Within ML-r²SCAN, crystalline Mo3VC4 on amorphous HfO2 (remark: a learned potential made the glass; this method failed a lab check) is found to have an eWF of 4.41 eV. the crystalline TiYC2/ZrO2 interface, with 2 O/nm² at the interface was studied in ML-r²SCAN (remark: a learned potential made the glass; this method failed a lab check), where its eWF equals 3.48 eV. the crystalline Nb3HfC4/ZrO2 interface, with 7 O/nm² at the interface was studied in ML-r²SCAN (remark: a learned potential made the glass; this method failed a lab check), where its eWF equals 3.86 eV. the MgSc/ZrO2 interface was studied in ML-r²SCAN (remark: a learned potential made the glass; this method failed a lab check), where its eWF equals 3.54 eV. Os3Pd on amorphous ZrO2 with 4.5 O/nm² between them was studied in ML-r²SCAN (remark: a learned potential made the glass; this method failed a lab check), where its eWF equals 5.08 eV. Within ML-r²SCAN, the HfNb/Al2O3 interface, with 7 O/nm² at the interface (remark: a learned potential made the glass; this method failed a lab check) is found to have an eWF of 3.61 eV. Within ML-r²SCAN, crystalline Zr3Mo on amorphous HfO2 with 7 O/nm² between them (remark: a learned potential made the glass; this method failed a lab check) is found to have an eWF of 3.46 eV. Within ML-r²SCAN, the MoW/Al2O3 interface, with 2 O/nm² at the interface (remark: a learned potential made the glass; this method failed a lab check) is found to have an eWF of 4.21 eV. Within ML-r²SCAN, the Ni3Sc/SiO2 interface (remark: a learned potential made the glass; this method failed a lab check) is found to have an eWF of 3.88 eV. Within ML-r²SCAN, the PtY/ZrO2 interface, with 4.5 O/nm² at the interface (remark: a learned potential made the glass; this method failed a lab check) is found to have an eWF of 3.69 eV. Within ML-r²SCAN, Ru3Ta on amorphous SiO2 (remark: a learned potential made the glass; this method failed a lab check) is found to have an eWF of 4.23 eV. Within ML-r²SCAN, crystalline Mo3Ta on amorphous HfO2 (remark: a learned potential made the glass; this method failed a lab check) is found to have an eWF of 3.91 eV. Within ML-r²SCAN, the ZrN/Al2O3 interface (remark: a learned potential made the glass; this method failed a lab check) is found to have an eWF of 3.26 eV. Within ML-r²SCAN, Ga3Ir on amorphous Al2O3 (remark: a learned potential made the glass; this method failed a lab check) is found to have an eWF of 3.84 eV. Within ML-r²SCAN, the crystalline AgNb/HfSiO4 interface, with 2 O/nm² at the interface (remark: a learned potential made the glass; this method failed a lab check) is found to have an eWF of 4.26 eV. Within ML-r²SCAN, the In3Ti/HfO2 interface (remark: a learned potential made the glass; this method failed a lab check) is found to have an eWF of 3.87 eV. the crystalline Au3Cu/ZrO2 interface was studied in ML-r²SCAN (remark: a learned potential made the glass; this method failed a lab check), where its eWF equals 4.76 eV. the crystalline MoWC2/Al2O3 interface was studied in ML-r²SCAN (remark: a learned potential made the glass; this method failed a lab check), where its eWF equals 4.19 eV. Within ML-r²SCAN, the WSi/ZrO2 interface, with 2 O/nm² at the interface (remark: a learned potential made the glass; this method failed a lab check) is found to have an eWF of 4.25 eV. Within ML-r²SCAN, the TaTi/Al2O3 interface, with 4.5 O/nm² at the interface (remark: a learned potential made the glass; this method failed a lab check) is found to have an eWF of 3.86 eV. the crystalline Ir3Pt/Al2O3 interface was studied in ML-r²SCAN (remark: a learned potential made the glass; this method failed a lab check), where its eWF equals 5.47 eV. the largely disordered PtY/HfO2 interface, with 2 O/nm² at the interface was studied in ML-r²SCAN (remark: a learned potential made the glass; this method failed a lab check), where its eWF equals 3.51 eV. the crystalline PdW/HfO2 interface was studied in ML-r²SCAN (remark: a learned potential made the glass; this method failed a lab check), where its eWF equals 4.32 eV. Within ML-r²SCAN, the crystalline NbZrC2/HfO2 interface (remark: a learned potential made the glass; this method failed a lab check) is found to have an eWF of 4.05 eV.